Values estimated by a neural network for real and hypothetical materials

[ML-r2SCAN] crystalline Zr3HfC4 on amorphous Al2O3 with 4.5 O/nm² between them (remark: a learned potential made the glass; this method failed a lab check): eWF = 3.68 eV